| formula | theory | remark | static dielectric constant |
|---|---|---|---|
| amorphous Ga37Si23Te40 | ML-DFT-r2SCAN | a learned potential made the glass | 16.0 |